A fitted model's guesses for known or invented materials (not simulated directly)

LuAgGaAl₂ (No. 119) by ML-r2SCAN meta-GGA => ħω_p 4.50 eV
LaLuO3/K0.5Ag0.5Ta0.5Sb0.5O3 on GdScO3(001) by an ML model of a dielectric-dependent hybrid with spin–orbit coupling (remark: this method failed a lab check) => VBO (LaLuO₃ − K₀.₅Ag₀.₅Ta₀.₅Sb₀.₅O₃) 0.60 eV
La₃HoPb₄SeS₃ (No. 182) by ML-r2SCAN meta-GGA (remark: without LO-TO splitting) => maximum zone-center phonon frequency (no LO-TO splitting) 251 cm⁻¹
GdAl3In4N8 (R3m), at 300 K by ML-r2SCAN meta-GGA => isotopically pure κph 33 W/m·K
CaZr₂SiAg₂Ge₂ (No. 111) by ML-r2SCAN meta-GGA => heat of formation -0.50 eV atom⁻¹
MgPt5Ag2 (I4/mmm) by ML-r2SCAN meta-GGA => heat of formation -0.31 eV atom⁻¹
TaRu on α-Ga2O3(0001) by ML-r²SCAN with HSE06 band edges (remark: this method failed a lab check) => φBn 0.43 eV
CsRb(SeH)2 (Pm), H vacancy by ML-DD-RSH-CAM (remark: further charges may be stable) => E(0/-) - E_VBM 2.70 eV
CuGe₃Pt₄Se₄S₈ (No. 11) by ML-r²SCAN+rVV10 => heat of formation -0.41 eV atom⁻¹
C₁₇H₁₅IO₂S (No. 2) by ML-r²SCAN+rVV10 => effective mass (holes) 8.0 m_0
BiSbO₅ (No. 19), (101)-oriented surface by ML-r²SCAN+U => surface energy per unit area 0.75 J/m²
FrIn(SO₄)₂ (No. 12) by ML-r2SCAN meta-GGA => effective mass (holes) 4.5 m_0
amorphous 67.9Al₂O₃–21.4ZrO₂–10.7Sc₂O₃ (mol%) by ML-r²SCAN+rVV10 (remark: a learned potential made the glass) => elastic modulus 151 GPa
a-Y₀.₉₃Sr₀.₀₇O₀.₅₈₆N₀.₅₈₆ by ML-r²SCAN with HSE06's shift (remark: a learned potential made the glass; this method failed a lab check) => predicted optical band gap Eg from the Tauc plot 2.83 eV
CaSnGe (No. 156) by ML-r2SCAN meta-GGA => heat of formation -0.51 eV atom⁻¹
Zn₄Ta₆O₁₉ (No. 197) by ML-r²SCAN, quasi-harmonic to first order => mean linear thermal expansion coefficient at 300 K from r2SCAN 4.4 ppm/K